Approximate values from a learned model for possibly hypothetical materials.

hexagonal Hf (10-11)/fcc Cu (111), coincidence cell 2; ML-r2SCAN+rVV10 (remark: this method failed a lab check); ideal work of separation (W_sep) 3.77 J m⁻²
tetragonal SrWO4 (101)/cubic BaZrO3 (110); ML-r2SCAN+rVV10 (remark: this method failed a lab check); ideal work of separation (W_sep) 0.95 J m⁻²